Rough figures, taken from calculations and perturbed at random

Calculations on interstitial manganese (Mn_i) diffusion in Ge in Fd-3m, cubic (diamond-cubic, doubly positive, unpaired electrons: 5) with approximate HSE06 yield a ΔE_m for 3D migration of 0.35 eV.

Calculations on a substitutional titanium impurity at the zirconium site paired with a substitutional germanium impurity at the zirconium site (Ti_Zr–Ge_Zr) in monoclinic ZrO2 in P21/c, monoclinic with approximate HSE06 yield a trap level E_t − E_v (0/2−) of 4.43 eV.

With approximate HSE06, we obtain for a substitutional carbon impurity at the silicon site paired with a substitutional carbon impurity at the nitrogen site (C_Si–C_N) in β-Si3N4 a trap level E_t − E_v (1−/3−) of 5.38 eV.

With approximate HSE06, we obtain for P on Si's site next to S on C's site in 4H-SiC in P63mc a trap level E_t − E_v (2+/1+) of 1.59 eV.